| Crystal | Symmetry | Theory | D(E_F) [per eV per atom] |
|---|---|---|---|
| CuNiTe3 | Pnma | ML-r²SCAN+rVV10 | 0.45 |
| CrGaPt₉V | Pba2 | ML-r2SCAN meta-GGA | 0.9 |
| SnSrTaZn₂ | R3̄m | ML-r2SCAN meta-GGA | 0.46 |
| CaCoGa₄Y₂ | Amm2 | ML-r2SCAN meta-GGA | 0.51 |
| Al₃BZr₂ | Fmmm | ML-r2SCAN meta-GGA | 0.18 |
| La₂Mg₃Si | P1̄ | ML-r2SCAN meta-GGA | 0.62 |
| Al₃SnZr₄ | R3̄m | ML-r2SCAN meta-GGA | 0.61 |
| Ge₂PtSr | Cmcm | ML-r2SCAN meta-GGA | 0.39 |
| Cu₄GaSc | F4̄3m | ML-r2SCAN meta-GGA | 0.049 |
| Al₂GaNi₄Sc | R3̄m | ML-r2SCAN meta-GGA | 0.47 |
| LaZrPt2Al | Imm2 | ML-r2SCAN meta-GGA | 0.7 |
| MnPt₄ | R3̄m | ML-r2SCAN meta-GGA | 0.9 |
| NaNi₄Sc | F4̄3m | ML-r2SCAN meta-GGA | 0.8 |
| GeLa₂Pd₆ | R3̄m | ML-r2SCAN meta-GGA | 0.42 |
| Mg₈Rh₂Te₃ | Cmmm | ML-r2SCAN meta-GGA | 0.29 |
| FHIrRh₂ | P1 | ML-r2SCAN meta-GGA | 0.54 |